ML estimates for materials that may not exist (not first-principles results):

CsRb2NpO5 (space group Immm)
functional: ML-r2SCAN shifted to the HSE06 gap
refractive index at 589 nm (along c): 1.90

HfPaO6 (space group Pm), (001) slab, from the bulk band edges
functional: ML-HSE
electron affinity: 5.91 eV

Al4Rh3Au (space group I4/mmm)
functional: ML-r²SCAN
permittivity at 633 nm (ε2): 10.1

SrCrSn(PO4)3 (space group R-3)
functional: ML-r2SCAN+U shifted to the HSE06 gap
birefringence at 589 nm: 0.0185

Sr3Si2As4 (space group C2/c), (001) slab
functional: ML-r2SCAN+rVV10
predicted gap at face: 1.15 eV

Ni3BiAsPt2 (space group F-43m)
functional: ML-r²SCAN
interband ε2 (3 eV): 14.0

Ca12Y4Zn12Pb6Au15 (space group P-4m2)
functional: ML-r²SCAN
colour CIELAB (L*): 82.1

In5Au6Ga (space group Immm)
functional: ML-r²SCAN
cohesive energy: 3.10 eV/atom